Estimates, from a fitted model

Columns: ML-estimated bandgap [eV]; ML-estimated melting point [K]; ML-estimated thermal conductivity λ [W/(m K)]
O0.6S0.4 3.5 270 3.58
Ba3.4Sn0.6Te7 0.79 1251 0.56
LaZn2.9Cd0.1P3 0.43 1474 2.48
Sr5Ga4Te4S7 [Imm2] 2.2 1252 0.83
NdAlCO 1.8 2251 7.1
TlEuPSe4 1.8 942 0.71
LiTb0.96Dy0.04O2 5.5 2010 3.01
Rb2PtI5.7Br0.3 1.3 730 0.53
CeO2N0.0038Al0.0004 3.3 2912 11.2
BaZnCdSb2 0.21 1182 1.18
terbium iron oxide (Tb4Fe3O9) 1.9 2013 2.73
yttrium selenide (Y2Se3) 2.2 1883 2.59
Sn2BiTe1.6Se0.4I3 1.0 704 0.364
aluminum tin sulfide (Al2SnS) 1.5 1021 6.6
barium gallium tin sulfide (BaGa2SnS6) 2.9 1281 0.91
H10N3Br [P-6m2, #187] 6.0 402 1.94